Compound	Space group	Case	Theory	Result
(001)-oriented ZrWN2 surface	#59	-	ML-RPBE	hydrogen adsorption energy calculated with the RPBE functional -0.57 eV
(11-20)-oriented Sn6HfO8 surface	#186	-	an ML model of the study of adsorption in HSE06 (starting from r2SCAN's structures)	DFT-HSE06 adsorption energy of atomic sulfur 0.33 eV
(111)-oriented MnFe2Ge2 surface	#51	-	an ML model of the study of adsorption in HSE06+D4 (starting from r2SCAN's structures)	ΔE_O* (HSE06+D4) -0.51 eV
K3Rb2V5O15	P-1	(001) surface	an ML model of the study of adsorption in HSE06 (starting from r2SCAN's structures)	DFT-HSE06 adsorption energy of atomic sulfur 1.30 eV
(102)-oriented NdZn3Pb surface	#107	-	an ML model of the study of adsorption in HSE06 (starting from r2SCAN's structures)	DFT-HSE06 adsorption energy of atomic hydrogen -0.25 eV
(100)-oriented Fr2Ba6Gd2Bi6O19 surface	#11	-	an ML model of the study of adsorption in HSE06 (starting from r2SCAN's structures)	DFT-HSE06 adsorption energy of atomic hydrogen 0.22 eV
(10-10)-oriented LiSrP surface	#194	-	an ML model of the study of adsorption in HSE06 (starting from r2SCAN's structures)	DFT-HSE06 adsorption energy of atomic chlorine -1.66 eV
TiO2 (titanium dioxide)	#136	(100) slab	ML-RPBE	ΔE_CO* (RPBE) -0.02 eV